Predictions of a model fitted to DFT for real and hypothetical materials (not simulated directly)

With ML-HSE06 hybrid DFT, we obtain for a Hᵢ center in HgMgO₂ [R3̄m] (remark: further charges may be stable) a (+1/0) charge transition level above the VBM of 2.52 eV.